Machine-learning estimates, not calculations

[estimated HSE06] 4H-SiC, single Zn atom replacing Si in the first coordination shell of one P atom in place of a host C atom: binding energy of the pair in charge state -1 = 1.32 eV
[surrogate HSE06] HfO2 (Pca21), nearest-neighbor pair of a copper interstitial and nitrogen in place of one oxygen atom (remark: shallow levels aren't counted): -4/-5 level, VBM-referenced = 6.08 eV
[surrogate HSE06] theta-Al2O3, P_Al substitutional defect next to substitutional Cl on the O site (remark: shallow levels aren't counted): -1/-3 ionization level above the VBM = 6.44 eV
[ML-predicted HSE06] α-quartz SiO2, Ca replacing a Si atom next to Re in place of one Si atom: pair binding energy (Ca_Si(-2) + Re_Si(0) → Ca_Si–Re_Si(-2)) = 0.44 eV